Estimates, from a fitted model

# ML-estimated band gap energy [eV]
Lu0.04Pr0.96Cd3P3 | 0.75
RbDySrSe3 | 3.06
Ca2NiOs0.92Re0.08O6 | 0.38
Ag2S4GeZn | 2.54
Ag2Cd(SiSe3)2 | 2.16
Y3InS6 | 2.25
KCePdO3 (C2/m, monoclinic) | 1.55
Nb6Tl2MgBr18 | 0.94